Estimates, from a fitted model

# ML-estimated C12 [GPa]; ML-estimated formation enthalpy [eV/atom]
LuAu4 | 114 -0.54
GaIr$_3$O$_{18}$Si$_3$Y$_3$ | 106 -2.53
rhombohedral Y$_6$TeO$_{12}$ (#148) | 111 -3.48
K2SI6 | 11.3 -0.64
Mg$_9$CrRu$_6$ | 80 -0.11
PtC2 | 188 0.34
Ti(WO$_4$)$_2$ | 74 -2.46
cubic Ir$_{23}$Nb$_6$ (#225) | 220 -0.47
Ti$_{0.9}$V$_{0.1}$ | 87 -0.01
HfCu | 105 -0.19
ErAlCo | 56 -0.46
Mg$_{1.5}$Zn$_{0.5}$Ge | 27.5 -0.29
Mn$_{0.9}$Fe$_{0.1}$ | 68 -0.06
Na$_2$Pr$_2$C$_2$N$_2$O$_5$ | 51 -2.15
N$_{0.04}$C$_{0.96}$ | 83 0.04
ZrBe$_5$ | 32.6 -0.27
Sb$_3$Mo | 68 -0.07
YNi1.92Co1.08 | 103 -0.33
CsRbBr2 | 7.4 -2.07
ZrC$_{0.564}$Ge$_{0.376}$ | 88 -0.99
Rb$_6$NaLa$_2$BrCl$_{12}$ | 11.6 -2.40
cubic NCo$_3$ (#221) | 139 0.04
BaY0.26Gd0.74Mn2O5 | 108 -2.81
LiMn$_2$ | 32.3 0.00
Mo0.41Zn0.59 | 118 -0.03
Cl$_{0.2}$K$_{0.8}$LiSO$_4$ | 25.5 -2.05
CoCu | 133 0.07
YMgCu4 | 70 -0.24
Ca$_3$Al$_3$Ga$_2$P$_7$ | 39.3 -0.94
Ge$_{0.45}$Mn$_{3.55}$ | 69 -0.11
B$_{0.75}$C$_{0.25}$ | 109 -0.12
NaZnP$_3$ | 31.4 -0.39